At the ML-r2SCAN shifted to the HSE06 gap level, Y2H4S [R-3m] shows a refractive index at 589 nm (along c) of 2.78.
At the ML-r2SCAN meta-GGA level, GaTmCdO4 [No. 19] (at 300 K) shows a heat capacity weighted anharmonic linewidth percent of frequency of 2.06.
According to ML-r2SCAN meta-GGA, Au6ScP5 [No. 65] has a states at the Fermi level of 0.316 per eV per atom.
According to ML-r2SCAN meta-GGA, La5PdZn4 [P4/mmm] has a plasmonic quality −ε1/ε2 at 633 nm of 0.23.